formula & symmetry & case & functional & ionization energy of the deepest defect level, measured from the nearer band edge [eV] \\
\hline
PbMgCl$_6$ & P$\bar{3}$1c, no. 163 & In replacing Mg & ML-r²SCAN+rVV10, against HSE06's band edges & 0.91 \\
ideal β-cristobalite GaPO$_4$ & - & F interstitial defect & ML-r²SCAN, against HSE06's band edges & 2.12 \\
BaMgO$_2$ & P3$_1$21, no. 152 & H interstitial defect & ML-r²SCAN, against HSE06's band edges & 1.74 \\
SiTe$_2$ & I$\bar{4}$2d, no. 122 & Tl replacing Te & ML-r²SCAN+rVV10, against HSE06's band edges & 0.72 \\